Estimates for ideal, clean interfaces

{"compound": "MnPt(110)/TiIr3(111) interface", "method": "surrogate r2SCAN+rVV10", "work of separation [J/m²]": 4.5}
{"compound": "TiN(100)/TiRe(110) interface", "method": "surrogate r2SCAN+rVV10", "work of separation [J/m²]": 3}
{"compound": "NbPd3(101)/hexagonal MoS2(0001) interface", "method": "surrogate r2SCAN+rVV10", "remark": "this method failed a lab check: work of separation", "work of separation [J/m²]": 1.8}
{"compound": "LaYO3(001)/InP(100) interface", "method": "surrogate r2SCAN+rVV10", "work of separation [J/m²]": 1.1}
{"compound": "Be(0001)/trigonal Pr2O3(01-11) interface", "method": "surrogate r2SCAN+rVV10", "remark": "this method failed a lab check: work of separation", "work of separation [J/m²]": 1.5}
{"compound": "Pnnm Bi2O2S(110) on Pc Ag2ZnSiS4(010)", "method": "surrogate r2SCAN+rVV10", "work of separation [J/m²]": 0.6}
{"compound": "Ta5Ge3(101)/Ti3Al(0001) interface", "method": "surrogate r2SCAN+rVV10", "work of separation [J/m²]": 4.2}
{"compound": "CoAl(110) on Sr-ended SrSnO3(010) (orthorhombic perovskite structure)", "method": "surrogate r2SCAN+rVV10", "remark": "this method failed a lab check: a work of adhesion's change between two substrates", "work of separation [J/m²]": 1}
{"compound": "TaAs2(20-1)/HoMg(100) interface", "method": "surrogate r2SCAN+rVV10", "work of separation [J/m²]": 3.1}
{"compound": "MgPdF6(0001)/ZnF2(101) interface", "method": "surrogate r2SCAN+rVV10", "work of separation [J/m²]": 0.3}
{"compound": "tetragonal BaTiO3(110)/NaInS2(10-14) interface", "method": "surrogate r2SCAN+rVV10", "work of separation [J/m²]": 0.7}
{"compound": "Ta2N(10-10)/AgYTe2(001) interface", "method": "surrogate r2SCAN+rVV10", "remark": "this method failed a lab check: work of separation", "work of separation [J/m²]": 1.8}
{"compound": "Pd(111)/TiGa3(001) interface", "method": "surrogate r2SCAN+rVV10", "work of separation [J/m²]": 4.2}
{"compound": "Ni3S2(21-31)/In6S7(001) interface", "method": "surrogate r2SCAN+rVV10", "remark": "this method failed a lab check: work of separation", "work of separation [J/m²]": 0.7}
{"compound": "V(110) on Li-terminated LiAlO2(101)", "method": "surrogate r2SCAN+rVV10", "remark": "this method failed a lab check: a work of adhesion's change between two substrates", "work of separation [J/m²]": 1.1}
{"compound": "K2SnCl6(110)/SiO2(100) (P4_12_12) interface", "method": "surrogate r2SCAN+rVV10", "work of separation [J/m²]": 1.2}
{"compound": "P-6m2 InSe(0001) on P4/nmm SrHCl(001)", "method": "surrogate r2SCAN+rVV10", "work of separation [J/m²]": 0.2}
{"compound": "AuZn(111)/CaCN2(01-12) interface", "method": "surrogate r2SCAN+rVV10", "remark": "this method failed a lab check: work of separation", "work of separation [J/m²]": 0.9}
{"compound": "Sc2Te3(001)/LaLuO3(001) interface", "method": "surrogate r2SCAN+rVV10", "work of separation [J/m²]": 1.5}
{"compound": "ThP(100)/NiAl(110) interface", "method": "surrogate r2SCAN+rVV10", "work of separation [J/m²]": 2}
{"compound": "P63/mmc V2AlC(0001) on I-42d CuPN2(100)", "method": "surrogate r2SCAN+rVV10", "remark": "this method failed a lab check: work of separation", "work of separation [J/m²]": 3.8}
{"compound": "Zr(10-11)/AuBr(001) interface", "method": "surrogate r2SCAN+rVV10", "remark": "this method failed a lab check: work of separation", "work of separation [J/m²]": 3.5}
{"compound": "Fm-3m Al(111) on Im-3m Na(110)", "method": "surrogate r2SCAN+rVV10", "work of separation [J/m²]": 0.9}
{"compound": "TaN(10-11) (P-6m2)/Zr(10-10) interface", "method": "surrogate r2SCAN+rVV10", "work of separation [J/m²]": 4.1}
{"compound": "Pt2B(0001)/cubic CdSe(100) interface", "method": "surrogate r2SCAN+rVV10", "remark": "this method failed a lab check: work of separation", "work of separation [J/m²]": 1.8}
{"compound": "Ta4AlC3(0001)/4H SiC(0001)B interface", "method": "surrogate r2SCAN+rVV10", "remark": "this method failed a lab check: work of separation", "work of separation [J/m²]": 5.5}
{"compound": "Hf5Te4(100)/RuO2(100) interface", "method": "surrogate r2SCAN+rVV10", "work of separation [J/m²]": 2.8}
{"compound": "P42/mnm IrO2(100) on P-6m2 WC(10-10)", "method": "surrogate r2SCAN+rVV10", "work of separation [J/m²]": 2.7}
{"compound": "NbB(111)/ZnCN2(110) interface", "method": "surrogate r2SCAN+rVV10", "remark": "this method failed a lab check: work of separation", "work of separation [J/m²]": 1.3}
{"compound": "MnPt(110)/BiAlO3(11-20) interface", "method": "surrogate r2SCAN+rVV10", "remark": "this method failed a lab check: work of separation", "work of separation [J/m²]": 2.1}
{"compound": "Ta3AlC2(0001)/As2Te3(201) interface", "method": "surrogate r2SCAN+rVV10", "remark": "this method failed a lab check: work of separation", "work of separation [J/m²]": 2.8}
{"compound": "Mo(111)/Ti2GaN(0001) interface", "method": "surrogate r2SCAN+rVV10", "work of separation [J/m²]": 4.4}